Ni₃O₆W (space group R-3) | ML-HSE06 | estimated band gap: 3.74 eV
BaCdCl4 (space group Pnna) | ML-HSE06+D3 | estimated band gap: 5.43 eV
Zr3TiMnRuO (space group F-43m) | ML-HSE06 | estimated band gap: 0.00 eV
As₁₂Mg₂Mn₆Sn₃Zn (space group I4) | ML-HSE06 | estimated band gap: 0.00 eV
zinc ultraphosphate (ZnP₄O₁₁) (space group P-1) | ML-HSE06 | estimated band gap: 7.06 eV
C₁₃ClLi₁₂NO (space group P2₁) | ML-HSE06 | estimated band gap: 2.69 eV
Ge₆H₁₀O₅ (space group C2) | ML-HSE06 | estimated band gap: 4.67 eV
O₆Sc₃Zr (space group P2₁/m) | ML-HSE06 | estimated band gap: 0.54 eV
AlNaP₂Sn₇ (space group P2₁/m) | ML-HSE06 | estimated band gap: 0.40 eV
CdI₆U (space group P-31m) | ML-HSE06 | estimated band gap: 2.36 eV
BLiP₄Si₃ (space group P1) | ML-HSE06 | estimated band gap: 1.40 eV
CdO₄₈Pb₁₅Zr₁₆ (space group Imm2) | ML-HSE06 | estimated band gap: 3.73 eV
cesium diuranate (Cs₂U₂O₇) (space group P2₁/c) | ML-HSE06 | estimated band gap: 3.58 eV
NaAgSe (space group P4/nmm) | ML-GW (G0W0 from r²SCAN) | estimated band gap: 1.23 eV
BaIrO₄Rb₂ (space group I-4m2) | ML-HSE06 | estimated band gap: 2.36 eV
MgMoNaO₆Y (space group Pc) | ML-HSE06 | estimated band gap: 3.91 eV
Cl₅FK₆ (space group C2/m) | ML-HSE06 | estimated band gap: 6.67 eV
Al₈Co₂S₂₂Sr₂Te₃ (space group Cm) | ML-HSE06 | estimated band gap: 1.99 eV
CaO₆PtTe (space group R3m) | ML-G0W0 with spin-orbit coupling | estimated band gap: 4.07 eV
NbO₆ScSr₂ (space group C2/m) | ML-GW (G0W0 from r²SCAN) | estimated band gap: 5.04 eV
Br₃Cs₂In (space group C2/c) | ML-HSE06 | estimated band gap: 3.66 eV
PSSb₃Se₅ (space group P3m1) | ML-HSE06 with spin-orbit coupling | estimated band gap: 0.46 eV
B₆CoOsRu (space group Ama2) | ML-HSE06 | estimated band gap: 0.00 eV
Ba₂Ca₄O₁₇Pb₂Zr₄ (space group Cmc2₁) | ML-HSE06 | estimated band gap: 2.64 eV